Estimates for ideal, clean interfaces

| Crystal | Theory | Remark | Work of separation [J/m²] |
|---|---|---|---|
| Al-terminated 211 MAX-type Nb₂AlC(0001) with an Os(0001) overlayer | ML-r2SCAN+rVV10 | this method has passed no lab check, and failed one on pairs that react | 4.75 |